# Surrogate-model predictions for materials that may not exist (not calculations)

[ML-r2SCAN with HSE06 band edges] Zr6FeAl2 on Si(110), with segregated S (remark: this method failed a lab check): electron barrier = 0.35 eV
[ML-r2SCAN with HSE06 band edges] AlGaSb2(001) with an AuIn2 overlayer (remark: this method failed a lab check): electron barrier = 0.54 eV
[ML-r2SCAN with HSE06 band edges] InAlP2(001) with a CrB overlayer (remark: this method failed a lab check): electron barrier = 1.08 eV
[ML-r2SCAN with HSE06 band edges] LaSi2 on ZnO(0001) (remark: this method failed a lab check): electron barrier = -0.71 eV
[ML-r2SCAN with HSE06 band edges] Pt3In on Ga2AsSb(001) (remark: this method failed a lab check): electron barrier = 0.21 eV
[ML-r2SCAN with HSE06 band edges] Si(111) with a LaIr2 overlayer, with Sb segregated at the interface (remark: this method failed a lab check): electron barrier = 0.50 eV
[ML-r2SCAN with HSE06 band edges] NbC on GaN(0001) (remark: this method failed a lab check): electron barrier = 1.14 eV
[ML-r2SCAN with HSE06 band edges] H-terminated diamond(111) with a NiGe overlayer (remark: this method failed a lab check): electron barrier = 4.84 eV
[ML-r2SCAN with HSE06 band edges] YC2 on β-Ga2O3(100) (remark: this method failed a lab check): electron barrier = 0.04 eV
[ML-r2SCAN with HSE06 band edges] Re3B on ZnO(10-10) (remark: this method failed a lab check): electron barrier = -0.03 eV
[ML-r2SCAN with HSE06 band edges] 4H-SiC(000-1) with a WB2 overlayer (remark: this method failed a lab check): electron barrier = 0.58 eV
[ML-r2SCAN with HSE06 band edges] F-terminated diamond(110) with a NbRh overlayer (remark: this method failed a lab check): electron barrier = 0.74 eV
[ML-r2SCAN with HSE06 band edges] AlGaAs2(110) with a ReB2 overlayer (remark: this method failed a lab check): electron barrier = 0.64 eV
[ML-r2SCAN with HSE06 band edges] AlN(000-1) with a PdH overlayer (remark: this method failed a lab check): electron barrier = 2.50 eV
[ML-r2SCAN with HSE06 band edges] ZrRu on c-BN(110) (remark: this method failed a lab check): electron barrier = 2.91 eV
[ML-r2SCAN with HSE06 band edges] AlGaN2(10-10) with a ZrOs2 overlayer (remark: this method failed a lab check): electron barrier = 1.85 eV
[ML-r2SCAN with HSE06 band edges] Si(100) with a V2AlC overlayer (remark: this method failed a lab check): electron barrier = 0.41 eV
[ML-r2SCAN with HSE06 band edges] LaS on 3C-SiC(001) (remark: this method failed a lab check): electron barrier = 0.67 eV
[ML-r2SCAN with HSE06 band edges] β-Ga2O3(100) with an ErS overlayer (remark: this method failed a lab check; 4f levels left out): electron barrier = 0.07 eV
[ML-r2SCAN with HSE06 band edges] Ca5Sb3 on Si(001), with segregated W (remark: this method failed a lab check): electron barrier = 0.41 eV
[ML-r2SCAN with HSE06 band edges] β-Ga2O3(001) with an Y2Au overlayer (remark: this method failed a lab check): electron barrier = -0.08 eV
[ML-r2SCAN with HSE06 band edges] InGaAs2(110) with an IrSn overlayer (remark: this method failed a lab check): electron barrier = 0.01 eV
[ML-r2SCAN with HSE06 band edges] Ge(100) with an YAu overlayer (remark: this method failed a lab check): electron barrier = 0.22 eV
[ML-r2SCAN with HSE06 band edges] AlAs(001) with a RuB2 overlayer (remark: this method failed a lab check): electron barrier = 0.81 eV
[ML-r2SCAN with HSE06 band edges] AlGaN2(000-1) with a Pd3Pb overlayer (remark: this method failed a lab check): electron barrier = 2.91 eV
[ML-r2SCAN with HSE06 band edges] InAlP2(110) with a LaIr5 overlayer (remark: this method failed a lab check): electron barrier = 0.99 eV
[ML-r2SCAN with HSE06 band edges] diamond(100) with a RhGa overlayer (remark: this method failed a lab check): electron barrier = 4.59 eV
[ML-r2SCAN with HSE06 band edges] Ge(111) with a Nb3Sn overlayer (remark: this method failed a lab check): electron barrier = 0.51 eV
[ML-r2SCAN with HSE06 band edges] ScSb on InP(001) (remark: this method failed a lab check): electron barrier = 0.22 eV
[ML-r2SCAN with HSE06 band edges] Ta2B on Ge(001) (remark: this method failed a lab check): electron barrier = 0.51 eV
[ML-r2SCAN with HSE06 band edges] AlN(10-10) with a VNi2Ga overlayer (remark: this method failed a lab check): electron barrier = 2.71 eV
[ML-r2SCAN with HSE06 band edges] c-BN(110) with a La2Ni3 overlayer (remark: this method failed a lab check): electron barrier = 2.29 eV